Learned estimates of DFT results (not calculations).

When a cubic PrMg2 (110)/orthorhombic Rb2PtS2 (001) junction is calculated with ML-r2SCAN+rVV10 (remark: this method failed a lab check), the interfacial work of separation is 0.6 J m⁻².
We ran ML-r2SCAN+rVV10 on an orthorhombic Ag3Sn (100)/hexagonal YCuO2 (10-10) junction, lattice match 2 (remark: this method failed a lab check) and found that its interfacial work of separation is 0.7 J m⁻².